Output of a DFT surrogate for real and hypothetical materials (not simulated directly)

ML-r2SCAN+U run on Cr2 O24 P6 Ti3 V1 (P1, No. 1) finished: logarithmic volume derivative of the magnetic moment = 0.1